{"compound": "CrRu₃Ga₂", "space_group": "P3̄m1", "method": "ML-r2SCAN", "cohesive energy Ec [eV/atom]": 5.0}